# Predictions of a model fitted to DFT for possibly hypothetical materials

Calculations on amorphous Hf0.8Sc0.2O1.63N0.18 on 4H-SiC with ML-r²SCAN with hybrid band edges (remark: a learned potential made the glass; this method failed a lab check) yield an electron barrier of 0.58 eV.